{"compound": "iridium(111) on top of thulium(0001)", "method": "ML-r²SCAN+rVV10", "remark": "this method failed a lab check", "W_sep [J/m^2]": 5.22}
{"compound": "calcium tungstate (001) with a bismuth(0001) overlayer", "method": "ML-r²SCAN+rVV10", "remark": "this method failed a lab check", "W_sep [J/m^2]": 0.27}
{"compound": "titanium nitride Ti₁₉N₂₀", "space_group": "P4/mmm", "method": "ML-r2SCAN meta-GGA", "estimated Eg [eV]": 0.00}
{"compound": "ruthenium silicide Ru₃Si", "space_group": "P6₃/mmc", "system": "(101̄0)-oriented surface", "method": "ML-RPBE", "energy of adsorption of CO (GGA-RPBE) [eV]": -1.50}
{"compound": "β-Ga₂O₃(100)–dysprosium interface", "method": "ML-r2SCAN meta-GGA", "interfacial energy [J/m^2]": -6.87}
{"compound": "Al₀.₇Si₀.₃O₀.₆₆N₀.₆₆/silicon gate stack", "method": "ML-r²SCAN with hybrid band edges", "remark": "a learned potential made the glass; this method failed a lab check", "electron injection barrier [eV]": 1.37}
{"compound": "Ir₃Zr/zirconia", "method": "ML-r2SCAN meta-GGA", "remark": "a learned potential made the glass", "work of separation with slabs frozen at the interface geometry [J/m^2]": 3.15}
{"compound": "Ba21Zr3Ag7Sn7Rh4", "space_group": "P-3m1", "system": "(10-10) surface", "method": "ML-RPBE", "DFT (RPBE) adsorption energy for O* [eV]": -1.80}
{"compound": "potassium telluride (111)/calcium selenate (010) (Cmcm) heterostructure", "method": "ML-r²SCAN+rVV10 with HSE06 band edges", "valence band lineup (K₂Te measured from CaSeO₄) [eV]": 4.42}
{"compound": "VH2 on AlN(000-1)", "method": "ML-r2SCAN meta-GGA", "interfacial energy [J/m^2]": 1.62}
{"compound": "hexagonal cadmium sulfide (101̄0)/barium selenide (100) heterostructure", "method": "ML-r²SCAN+rVV10 with HSE06 band edges", "valence band lineup (CdS measured from BaSe) [eV]": -0.31}
{"compound": "monolayer PdS2 on Cu(111)", "method": "ML-r²SCAN+rVV10", "unrelaxed interfacial cleavage energy [J/m^2]": 1.29}